Within ML-r²SCAN+rVV10 with HSE06 band edges, CaF$_{2}$(111) with a MoSi$_{2}$(110) overlayer (remark: this method failed a lab check) is found to have a Schottky barrier to the conduction band of 3.03 eV.